Estimated by a model fitted to DFT

Q: What does surrogate HSE06 give for the N_i–H_i center in zinc-blende SiGe (long-range-ordered alloy)?
A: The binding energy (positive if they attract) (between neutral defects) is 2.23 eV.

Task: estimate the ML-predicted HSE06 result for the W_La–Ti_La center in rhombohedral LaAlO3.
Answer: binding energy (positive if they attract) (between neutral defects) 0.52 eV

Q: What does ML-estimated HSE06 give for the Si_Hf–Br_O center in baddeleyite-type HfO2?
A: The binding energy (positive if they attract) (between neutral defects) is 2.01 eV.

Task: estimate the estimated HSE06 result for interstitial H next to interstitial Li in alpha-quartz SiO2 (P3221).
Answer: binding energy (positive if they attract) (H_i(+1) + Li_i(+1) → H_i–Li_i(+2)) -1.15 eV

Task: estimate the surrogate HSE06 result for the Na_In–Hf_In center in InGaZnO4 (P2/m) (long-range-ordered alloy).
Answer: binding energy (positive if they attract) (Hf_In(+1) + Na_In(-1) → Hf_In–Na_In(0)) 0.62 eV

Task: estimate the ML-predicted HSE06 result for the Cl_i–S_O center in alpha-Al2O3 (R-3c).
Answer: binding energy (positive if they attract) (S_O(0) + Cl_i(+1) → S_O–Cl_i(+1)) 0.92 eV

Q: What does ML-predicted HSE06 give for the Ga_In–As_O center in cubic In2O3?
A: The binding energy (positive if they attract) (As_O(0) + Ga_In(0) → As_O–Ga_In(0)) is 0.77 eV.

Task: estimate the surrogate HSE06 result for the Mn_i–C_O center in rutile (TiO2).
Answer: binding energy (positive if they attract) (C_O(-2) + Mn_i(0) → C_O–Mn_i(-2)) 0.39 eV

Task: estimate the ML-estimated HSE06 result for Mg on W's site next to Sc on W's site in 2H-WS2 (P63/mmc).
Answer: binding energy (positive if they attract) (Mg_W(-1) + Sc_W(-1) → Mg_W–Sc_W(-2)) 0.34 eV

Q: What does estimated HSE06 give for the Ga_i–Nb_Ga center in monoclinic Ga2O3?
A: The binding energy (positive if they attract) (Nb_Ga(+2) + Ga_i(+3) → Nb_Ga–Ga_i(+5)) is -1.58 eV.

Task: estimate the ML-HSE06 result for the Re_Ga–Ca_Ga center in GaN.
Answer: binding energy (positive if they attract) (Fermi level at the conduction band's bottom) 0.1 eV

Q: What does ML-estimated HSE06 give for the Mn_i–Cl_N center in zinc-blende BN?
A: The binding energy (positive if they attract) (Cl_N(+2) + Mn_i(0) → Cl_N–Mn_i(+2)) is 0.32 eV.

Task: estimate the ML-estimated HSE06 result for the P_Se–La_W center in 2H-WSe2.
Answer: binding energy (positive if they attract) (La_W(-1) + P_Se(-1) → La_W–P_Se(-2)) -0.42 eV

Task: estimate the estimated HSE06 result for the F_i–Mn_Sn center in tetragonal SnO.
Answer: binding energy (positive if they attract) (Mn_Sn(+1) + F_i(-1) → Mn_Sn–F_i(0)) 0.57 eV

Q: What does ML-predicted HSE06 give for Pd on Si's site next to S on Si's site in diamond cubic Si (Fd-3m)?
A: The binding energy (positive if they attract) (between neutral defects) is 1.77 eV.

Task: estimate the surrogate HSE06 result for Be on Ge's site next to Ti on Ge's site in rutile GeO2 (P42/mnm).
Answer: binding energy (positive if they attract) (Be_Ge(-1) + Ti_Ge(0) → Be_Ge–Ti_Ge(-1)) 0.22 eV

Q: What does surrogate HSE06 give for the O_i–Sb_C center in 4H-SiC (P63mc)?
A: The binding energy (positive if they attract) (Sb_C(+1) + O_i(-2) → Sb_C–O_i(-1)) is 1.25 eV.

Q: What does ML-predicted HSE06 give for the Be_i–Si_Zr center in monoclinic ZrO2?
A: The binding energy (positive if they attract) (between neutral defects) is 1.73 eV.

Q: What does ML-predicted HSE06 give for the Zn_Ga–Ti_Ga center in GaAs?
A: The binding energy (positive if they attract) (Ti_Ga(0) + Zn_Ga(-1) → Ti_Ga–Zn_Ga(-1)) is 0.04 eV.

Task: estimate the ML-estimated HSE06 result for the P_N–Ca_Al center in AlN.
Answer: binding energy (positive if they attract) (Ca_Al(-1) + P_N(0) → Ca_Al–P_N(-1)) -0.34 eV

Task: estimate the ML-HSE06 result for the Te_O–Cu_Zn center in ZnO.
Answer: binding energy (positive if they attract) (Cu_Zn(0) + Te_O(0) + e⁻ → Cu_Zn–Te_O(-1)) 0.61 eV

Q: What does ML-estimated HSE06 give for Al on La's site next to Li on La's site in hexagonal La2O3 (P-3m1)?
A: The binding energy (positive if they attract) (between neutral defects) is 0.52 eV.

Q: What does ML-predicted HSE06 give for the Ti_Mo–Al_Mo center in molybdenite (MoS2) (P63/mmc)?
A: The binding energy (positive if they attract) (Fermi level at the valence band's top) is 0.2 eV.

Q: What does ML-estimated HSE06 give for the Mo_Si–B_Si center in sinoite (Si2N2O)?
A: The binding energy (positive if they attract) (Fermi level at the conduction band's bottom) is -0.72 eV.

Task: estimate the ML-HSE06 result for Cl on F's site next to interstitial Cr in CaF2 (Fm-3m).
Answer: binding energy (positive if they attract) (Cl_F(0) + Cr_i(+3) → Cl_F–Cr_i(+3)) 0.59 eV

Task: estimate the surrogate HSE06 result for the Mn_Zr–Ga_Hf center in HfZrO4 (Pc) (long-range-ordered alloy).
Answer: binding energy (positive if they attract) (Ga_Hf(-1) + Mn_Zr(-3) → Ga_Hf–Mn_Zr(-4)) -0.18 eV

Task: estimate the ML-estimated HSE06 result for Li on Si's site next to interstitial Cr in β-Si3N4 (P63/m).
Answer: binding energy (positive if they attract) (Fermi level at mid-gap) 3.28 eV

Q: What does ML-HSE06 give for Ge on C's site next to Ru on C's site in C (Fd-3m)?
A: The binding energy (positive if they attract) (Ge_C(0) + Ru_C(-1) → Ge_C–Ru_C(-1)) is -0.36 eV.

Task: estimate the ML-predicted HSE06 result for the Sc_Cu–Ge_Cu center in Cu2O (Pn-3m).
Answer: binding energy (positive if they attract) (Fermi level at mid-gap) 0.02 eV

Q: What does ML-predicted HSE06 give for P on O's site next to interstitial Ni in cubic Y2O3 (Ia-3)?
A: The binding energy (positive if they attract) (Fermi level at mid-gap) is 1.12 eV.

Q: What does ML-estimated HSE06 give for As on P's site next to Mg on Ga's site in zinc-blende GaP (F-43m)?
A: The binding energy (positive if they attract) (As_P(0) + Mg_Ga(-1) + h⁺ → As_P–Mg_Ga(0)) is 0.14 eV.

Q: What does ML-estimated HSE06 give for the Ga_Sc–Ga_O center in cubic Sc2O3 (Ia-3)?
A: The binding energy (positive if they attract) (Ga_O(-2) + Ga_Sc(0) → Ga_O–Ga_Sc(-2)) is 1.28 eV.